Estimates for ideal, clean interfaces

{"compound": "TiSi2 (010) [Cmcm] on RuAl (110) [Pm-3m]", "method": "ML-r²SCAN+rVV10", "work per unit area to separate the interface into two free surfaces [J m⁻²]": 4.4}
{"compound": "La (0001) [P6_3/mmc] on MgAl2C2 (0001) [P-3m1]", "method": "ML-r²SCAN+rVV10", "remark": "this method failed a lab check: work of separation", "work per unit area to separate the interface into two free surfaces [J m⁻²]": 1.3}
{"compound": "CrB4 (001) [Pnnm] on TiGa3 (101) [I4/mmm]", "method": "ML-r²SCAN+rVV10", "work per unit area to separate the interface into two free surfaces [J m⁻²]": 3.6}
{"compound": "Im-3m Mo(100) on I41/amd ThCl4(001)", "method": "ML-r²SCAN+rVV10", "remark": "this method failed a lab check: work of separation", "work per unit area to separate the interface into two free surfaces [J m⁻²]": 1}